Sr₂Mn₂As₂O (201̄) [C2/m]
functional: ML-DFT (r2SCAN)
surface energy: 0.78 J m⁻²

double perovskite Ca₂InSbO₆
functional: ML-DFT (r2SCAN)
remark: without LO-TO splitting
ω_max(Γ): 727 cm^-1

interface of In₀.₆₈₇₅Ga₀.₃₁₂₅As with Al₀.₅₆₂₅Ga₀.₄₃₇₅As₀.₄₃₇₅Sb₀.₅₆₂₅, (001) orientation, at the in-plane lattice constant of InP
functional: ML-HSE06 with spin–orbit coupling
remark: this method failed a lab check
hole barrier from the first layer into the second layer: -0.17 eV

La₃As₂I [Immm]
functional: ML-DFT (r2SCAN)
predicted bandgap energy: 0.00 eV

non-crystalline SrMgOxNy (Sr:Mg = 75:25, O:N = 53:47)
functional: ML-DFT (r2SCAN)
remark: a learned potential made the glass
static dielectric constant ε0: 15.4

Y₂Ru₃RhSb₄ [P4̄m2]
functional: ML-DFT (r2SCAN)
unscreened plasma frequency: 3.42 eV

Al in Pt at 500 K
functional: ML-DFT (r2SCAN)
Gibbs energy of GB segregation: -0.03 eV

iridium(001)/dimolybdenum nitride (100) (anti-anatase structure)
functional: ML-r²SCAN+rVV10
remark: this method failed a lab check
interface separation energy: 4.82 J m⁻²

NaYO2 [P-3m1], (0001) surface
functional: ML-DFT (r2SCAN)
IP: 2.66 eV

LiAgCu₂Ti₂O₆ [Cmcm]
functional: ML-DFT (r2SCAN)
ΔHf: -2.12 eV/atom

AgSb₃ (101̄4) [R3̄m]
functional: ML-DFT (r2SCAN)
H₂O adsorption energy (r2SCAN): -0.19 eV

La₁₁Ge₃PdC₂N₃ [P1]
functional: ML-hybrid DFT (HSE06)
predicted bandgap energy: 0.00 eV